formula & space group & system & theory & ionization potential (IP) [eV] \\
\hline
Ca2NaO4Y & I-42m & (211) facet, from the bulk band edges & ML-HSE & 5.1 \\
AlSi4C4N & P3m1 & (11-21) surface, from the bulk band edges & ML-HSE & 5.9 \\